Neural-network predictions for known or invented materials (not simulated directly).

ML-r²SCAN with HSE06 band edges gives the diamond (110)/YRh2 interface (remark: this method failed a lab check) an electron Schottky barrier of 4.1 eV.